These calculated values have been blurred a little, so none is exact

Within approximate HSE06 hybrid DFT, a P–vacancy defect pair (P(Si)–V(Si)) in tetragonal hafnium orthosilicate (I41/amd, #141) (remark: P_Si–v_Si(+1) can rearrange into a lower defect; P_Si–v_Si can rearrange into a lower defect; v_Si(0) can rearrange into a lower defect; v_Si can rearrange into a lower defect) is found to have a binding energy (positive if they attract) (P_Si(+1) + v_Si(0) → P_Si–v_Si(+1)) of 0.05 eV.

Within approximate HSE06 hybrid DFT, a N–vacancy defect pair (N(C)–V(C)) in diamond (carbon) is found to have a binding energy (positive if they attract) (N_C(0) + v_C(-1) → N_C–v_C(-1)) of 4.45 eV.